Estimated by a model fitted to DFT

Calculations on a nitrogen substitutional on carbon complexed with oxygen in an interstitial position in 3C-silicon carbide with ML-HSE yield a binding energy (positive if they attract) (Fermi level at the conduction band's bottom) of 0.3 eV.